non-crystalline Te0.55Zr0.45O2 | ML-r²SCAN+rVV10 (remark: a learned potential made the glass) | density (d): 5.28 g/cm3